Estimates, from a fitted model

For each compound: ML-estimated fundamental gap [eV]; ML-estimated thermal conductivity [W m⁻¹ K⁻¹]; ML-estimated energy of formation [eV/atom]; ML-estimated shear modulus μ [GPa]
Cu4Mg(SiSe3)2 2.06 1.0 -0.54 26.2
Sr4Pd0.25Pt0.75O6 2.09 2.0 -2.50 53
HgSbSe2Cl 1.87 0.54 -0.44 12.3
Cs2Ge3HgS8 (P2_12_12_1) 2.91 0.61 -0.75 10.6
Li2Cd3Si2S8 3.48 1.6 -1.00 19.3
Cr0.3Ga0.7CuO2 2.73 3.9 -1.64 61
CsSeI3 1.38 0.34 -0.72 5.2
AgBaAsS3 2.27 0.54 -0.97 16.6
Ga1.9Sb0.1Te3 1.09 1.5 -0.51 16.0
DyAl3Br12 5.10 0.57 -1.57 4.66
Na2AgSbS3 2.13 0.53 -0.72 11.3
SrZnGeSe4 (Ama2) 2.47 1.0 -1.06 19.4
MoH6 4.38 9 0.20 16.7
KNb0.75Sb0.25Se2O7 3.63 1.4 -1.66 22.7
Dy2Se3 1.82 1.5 -2.10 32.8
KBiP2O6 3.72 1.6 -2.21 23.1
Rb0.7Cs0.3Cl 8.15 1.1 -2.26 7.9
Eu0.2Sn0.8HgGeSe4 (Ama2) 1.62 0.51 -0.46 13.7
GaSiTe3 1.04 1.1 -0.30 15.7
Ba0.9Ge0.1S 3.07 1.2 -2.20 24.4
Sr3Nb2Se9 1.32 0.77 -1.36 18.9
Co2Ag7O6 0.96 3.2 -0.52 20.0
NaV(PS3)2 1.59 1.9 -0.75 11.4
K1.95Cs0.05ZnSe2 3.36 1.2 -1.24 11.0
ZnAl2TeSe3 3.01 2.6 -0.92 25.1
GeCrO4 (Cmmm) 1.65 10 -2.03 122
SrNb0.62Sb1.38O6 3.54 2.3 -2.40 48.4
Sr1.8Ba0.2EuRuO6 1.61 2.1 -2.65 54
Mo0.98Nb0.02S2 1.84 72 -0.99 39.2
Hf2Al6Hg3Se16 2.01 0.63 -0.99 18.7
Ba6Zr7P4Se6O24 2.96 1.8 -3.02 37.9
BaSnS3 1.69 1.0 -1.36 27.6